Compound	Symmetry	Case	Functional	Remark	Result
ordered Sn₀.₅Ge₀.₅O	Pmc2₁	-	ML-r2SCAN and r2SCAN+rVV10	-	low-frequency dielectric constant 15.4
Ca₃SnSe₄	Pmmm	(001)-oriented surface	ML-r2SCAN+rVV10	-	valence band maximum below the vacuum level 4.43 eV
K₃CeAc₂Se₆	C2/m	-	ML-r2SCAN+rVV10	-	electron effective mass 25.7 m_e
Bi4In4O10NF	Pm	-	ML-r2SCAN meta-GGA	-	shear elastic modulus 34.4 GPa
BaIr	P63/mmc	neutral Ba vacancy, Ba-rich	ML-r2SCAN meta-GGA	-	energy of formation 2.36 eV
Rb₂BiPuO₆	Fm-3m	-	ML-r2SCAN+U	-	electron effective mass 9.3 m_e
GaMgNiZn₃	C2	-	ML-HSE06 hybrid DFT	-	heat of formation -0.20 eV/atom
Na₄Pr(CO₃)₃F	Cc	-	ML-HSE06 hybrid DFT	4f levels left out	predicted E_g 6.52 eV
FrTaB₂O₆	Pmn2₁	-	ML-r2SCAN and r2SCAN+rVV10	-	high-frequency dielectric constant 3.25
RuIn₃(101) [P4₂/mnm]/ZnF₂(100) [P4₂/mnm] heterojunction	-	-	ML-r2SCAN+rVV10 with HSE06 band edges	-	ΔE_v (RuIn₃ relative to ZnF₂) 4.92 eV
CsMgBi	P2₁3	Ba_Cs, under the most favorable growth conditions for the defect	ML-r2SCAN with HSE06 band edges	further charges may be stable	formation energy with the Fermi level at midgap 0.12 eV
Bi₂₅.₉Ta₁₀.₁O₆₄ glass	-	-	ML-r2SCAN+rVV10	a learned potential made the glass	density (d) 8.49 g/cm^3
BiSb7Se19	P-6c2	interstitial Bi	ML-r2SCAN with HSE06 band edges	further charges may be stable	charge-state transition level (+/0) referenced to the VBM 1.02 eV
largely disordered Ba3V on amorphous ZrO2 with 7 O/nm² between them	-	-	ML-r2SCAN meta-GGA	a learned potential made the glass; this method failed a lab check	Φ_m,eff 3.45 eV
LiMnF₃	R3c	-	ML-r2SCAN+U and HSE06	-	low-frequency dielectric constant 7.8
CuMnFe₂O₆	R3	-	ML-r2SCAN+U and HSE06	-	high-frequency dielectric constant 7.14
Pmc21 AlGaN2(100) [wurtzite (11-20)] on R-3m CaCN2(01-12)	-	-	ML-r2SCAN+rVV10	this method failed a lab check	ideal work of separation (W_sep) 1.11 J/m²
Si/GaAs0.75P0.25 on Si0.15625Ge0.84375(001)	-	-	ML-HSE06 + SOC	this method failed a lab check	ΔE_v (Si relative to GaAs₀.₇₅P₀.₂₅) -0.04 eV
Ba₂Ta₁₅SiAgGe₂C₁₄	Fmmm	-	ML-r2SCAN meta-GGA	-	predicted E_g 0.00 eV
CoSb₂Te₂O₄F₁₂	P-1	(001)-oriented surface, from the bulk band edges	ML-HSE06 hybrid DFT	-	valence band maximum below the vacuum level 8.77 eV
TiNi₂Ga contact on CdZnTe₂(110)	-	-	ML-r2SCAN with HSE06 band edges	this method failed a lab check	Schottky barrier Φ_n 0.39 eV
TlCl₃ (thallium(III) chloride)	C2/m	-	ML-r2SCAN and r2SCAN+rVV10	-	high-frequency dielectric constant 3.65
Al₂Ge₂O₇	C2/c	As_Ge	ML-r2SCAN with HSE06 band edges	further charges may be stable	charge-state transition level (+/0) referenced to the VBM 3.84 eV
Ta₂Co contact on GaSb(100)	-	-	ML-r2SCAN with HSE06 band edges	this method failed a lab check	Schottky barrier Φ_n 0.48 eV
CsCr(CO₃)₂	R-3	-	ML-r2SCAN+U+rVV10	-	electron effective mass 3.3 m_e
arsenic-tellurium-selenium glass (29 at.% As, 62 at.% Te and 9 at.% Se)	-	-	ML-r2SCAN+D3	a learned potential made the glass	formation energy per atom 0.11 eV/atom
Hf₁₁.₂Zr₁₁.₅Ti₇.₈La₃.₄O₆₆.₁ glass	-	-	ML-r2SCAN with HSE06's shift	a learned potential made the glass; this method failed a lab check	predicted Tauc gap 4.44 eV
Fm-3m SrTe(100) on Fdd2 Ag2O3(110)	-	-	ML-r2SCAN+rVV10	this method failed a lab check	ideal work of separation (W_sep) 2.42 J/m²
cobalt-nickel-silicon-phosphorus glass (29 at.% Co, 26 at.% Ni, 17 at.% Si and 28 at.% P)	-	-	ML-r2SCAN meta-GGA	a learned potential made the glass	density (d) 6.54 g/cm^3
ZrB₁₂ contact on GaP(100)	-	-	ML-r2SCAN meta-GGA	-	interface energy per unit area 1.38 J/m²
interface of In₀.₆₈₇₅Ga₀.₃₁₂₅As₀.₅₆₂₅Sb₀.₄₃₇₅ with AlSb₀.₈₁₂₅As₀.₁₈₇₅ grown on In₀.₇₅Al₀.₂₅As(001)	-	-	ML-HSE06 + SOC	this method failed a lab check	ΔE_c (AlAs₀.₁₈₇₅Sb₀.₈₁₂₅ relative to In₀.₆₈₇₅Ga₀.₃₁₂₅As₀.₅₆₂₅Sb₀.₄₃₇₅) 0.90 eV
Li₄Ba₂Ag₆Ge₄S₁₃	I-42m	(100)-oriented surface	ML-r2SCAN meta-GGA	-	valence band maximum below the vacuum level 5.08 eV